ML-r2SCAN with HSE06 band edges predicts that a PdH contact to O-terminated diamond (001) (remark: this method failed a lab check) has an n-type barrier height of 3.3 eV.